# Surrogate-model predictions for possibly hypothetical materials

We ran ML-r2SCAN on AgK2Na3O9Si3 in P-1 and found that its elastic constant (C11) is 101 GPa.